Sn6SiO8 (P21) by ML-r2SCAN and HSE06 → low-frequency dielectric constant 15.1
bcc niobium, aluminum dissolved at low concentration by ML-r2SCAN meta-GGA → E_sol relative to the pure solute element -0.75 eV